Machine-learning estimates.

tetragonal HgZnSe2 in I-42d was studied in ML-r2SCAN, quasi-harmonic to first order, where its average linear CTE at 300 K (r2SCAN) equals 6.5 ppm/°C.
orthorhombic Zn2SrCaSb2O in Immm was studied in ML-HSE06, where its electronic dielectric constant equals 9.4.